Output of a DFT surrogate for real and hypothetical materials.

We ran ML-r2SCAN+U on Ce3TiCI5Br3 (Cmmm, #65) and found that its conduction-band effective mass is 12.0 m₀.
When ordered Cs0.5Li0.5PO3 (C2/c, #15) is calculated with ML-r²SCAN, the conduction-band effective mass is 0.52 m₀.
We ran ML-r²SCAN on Ba2Sr2Mo3SeO16 (C2/m) and found that its conduction-band effective mass is 5.4 m₀.
When Sr3Y3MgF17 (C2/m) is calculated with ML-r²SCAN, the conduction-band effective mass is 0.68 m₀.
When Ag2ScSbO5 (I-42m, #121) is calculated with ML-r2SCAN+rVV10, the conduction-band effective mass is 0.38 m₀.
When Ag2CuBr2Cl (Cmc21, #36) is calculated with ML-r2SCAN+rVV10, the conduction-band effective mass is 0.31 m₀.
When SbON (P21/c, #14) is calculated with ML-HSE06 with spin-orbit coupling where it matters, over all directions, the conduction-band effective mass is 0.62 m₀.
We ran ML-r²SCAN on MgAlF5 (Immm) and found that its conduction-band effective mass is 0.56 m₀.
When As2O5 (C2/c, #15) is calculated with ML-r²SCAN, the conduction-band effective mass is 0.35 m₀.
When SrRuSbO6 (P-31c, #163) is calculated with ML-r²SCAN, the conduction-band effective mass is 5.7 m₀.
When KGd2CuSe4 (Cmcm, #63) is calculated with ML-r2SCAN+rVV10, the conduction-band effective mass is 0.70 m₀.
We ran ML-r²SCAN on BeAl2GeN4 (I-4, #82) and found that its conduction-band effective mass is 0.40 m₀.
When KCaSb3P10 (Pnma) is calculated with ML-r2SCAN+rVV10, the conduction-band effective mass is 0.66 m₀.
When InSb15O24 (Pm, #6) is calculated with ML-r2SCAN, without spin-orbit coupling, over all directions, the conduction-band effective mass is 1.53 m₀.
When BaAgScSe3 (P21/m, #11) is calculated with ML-r2SCAN+rVV10, the conduction-band effective mass is 0.58 m₀.
When Ba4GeSb4 (P42/nmc) is calculated with ML-r2SCAN+rVV10, the conduction-band effective mass is 0.61 m₀.
When BaCa8Mg4Te10S3 (C2, #5) is calculated with ML-r2SCAN+rVV10, the conduction-band effective mass is 0.51 m₀.
We ran ML-r2SCAN+rVV10 on C10H18O4Sr (P-1) and found that its conduction-band effective mass is 4.9 m₀.
When Cs3Rb3MnNiCl10 (P21, #4) is calculated with ML-r2SCAN+rVV10, the conduction-band effective mass is 25.7 m₀.
When In4SnSe4 (Pa-3, #205) is calculated with ML-r2SCAN+rVV10, without spin-orbit coupling, over all directions, the conduction-band effective mass is 0.132 m₀.
We ran ML-r²SCAN on glaserite-type Rb3LuV2O8 and found that its conduction-band effective mass is 1.79 m₀.
We ran ML-r²SCAN on MgBiO(AsO4) (P-1) and found that its conduction-band effective mass is 1.01 m₀.
When C13H13P3O3 (P-1, #2) is calculated with ML-r2SCAN+rVV10, the conduction-band effective mass is 6.0 m₀.
We ran ML-r²SCAN on Mg7Zn7SiO16 (I-4m2, #119) and found that its conduction-band effective mass is 0.35 m₀.
When NiCaO2 (P63/mmc, #194) is calculated with ML-r2SCAN+rVV10, the conduction-band effective mass is 2.8 m₀.
We ran ML-r²SCAN on ordered FrNa1.2Li1.8Cl4 (P-1, #2) and found that its conduction-band effective mass is 0.44 m₀.
We ran ML-r2SCAN+rVV10 on CaAlCuSn3Te6 (Pm, #6) and found that its conduction-band effective mass is 0.30 m₀.
When Sr11SnTe5Se14 (P-4n2, #118) is calculated with ML-r2SCAN+rVV10, the conduction-band effective mass is 0.36 m₀.
We ran ML-r2SCAN+U+rVV10 on FrMo(SO4)2 (P-3, #147) and found that its conduction-band effective mass is 7.8 m₀.
We ran ML-r2SCAN+rVV10 on C2H8NO5P (P21/c) and found that its conduction-band effective mass is 7.7 m₀.
We ran ML-r2SCAN+U+rVV10 on NiZn2F12 (P-1, #2) and found that its conduction-band effective mass is 4.1 m₀.
We ran ML-r2SCAN+rVV10 on ordered Cr2Ta1.875Nb0.125O11 (R3m, #160) and found that its conduction-band effective mass is 3.1 m₀.